Estimated by a model fitted to DFT

tetragonal SrTiO3 (I4/mcm), Fe on Ti's site next to Sn on Sr's site by ML-estimated HSE06 (remark: shallow levels aren't counted) → (−/2−) thermodynamic transition level above the valence band edge 3.08 eV
α-quartz SiO2 (P3221), interstitial H next to interstitial K by ML-HSE06 → pair binding energy (energy cost of separating the pair) for Fermi energy at the valence band edge -0.99 eV
3C-SiC (F-43m), C on Si's site next to Hf on Si's site by surrogate HSE06 → pair binding energy (energy cost of separating the pair) for neutral defects 0.23 eV
cubic zinc sulfide, interstitial Cu atom adjacent to a S vacancy by ML-HSE06 → pair binding energy (energy cost of separating the pair) for V(S) (q = 0) + Cu(i) (q = +1) -> (V(S)–Cu(i)) (q = +1) 1.25 eV
theta-alumina, Mo-on-Al substitution adjacent to a Cl-on-O substitution by ML-HSE06 → pair binding energy (energy cost of separating the pair) for Cl(O) (q = +1) + Mo(Al) (q = 0) -> (Cl(O)–Mo(Al)) (q = +1) 0.36 eV
rock-salt magnesium oxide, O-vacancy-assisted migration of O-site Br, singly positive by estimated r2SCAN → migration barrier 4.54 eV
rutile tin dioxide, Mg-on-Sn substitution adjacent to a Hf-on-Sn substitution by estimated HSE06 (remark: shallow levels aren't counted) → (0/−) thermodynamic transition level above the valence band edge 1.02 eV
bixbyite indium oxide, Y-on-In substitution adjacent to an Ag-on-In substitution by estimated HSE06 (remark: shallow levels aren't counted) → (+/0) thermodynamic transition level above the valence band edge 0.55 eV